Surrogate-model predictions

According to surrogate r2SCAN+rVV10, Sr(001) on SiC(10−10) (4H structure) (remark: this method failed its lab check) has a reversible work per unit area to separate the interface into two free surfaces of 2.2 J/m2.

According to surrogate r2SCAN+rVV10, a Fm-3m HoS(100)/Pmc21 InGaN2(010) [wurtzite (10-10)] stack (remark: this method failed a lab check: work of separation) has a work per unit area to separate the interface into two free surfaces of 1.9 J/m2.

According to surrogate r2SCAN+rVV10, Im-3m Cs(110) on Pnma GdAlO3(100) (remark: this method failed a lab check: work of separation) has a work per unit area to separate the interface into two free surfaces of 0.6 J/m2.

According to surrogate r2SCAN+rVV10, a Pm-3m TiIr3(100)/I41/a CaWO4(001) stack (remark: this method failed a lab check: work of separation) has a work per unit area to separate the interface into two free surfaces of 1.9 J/m2.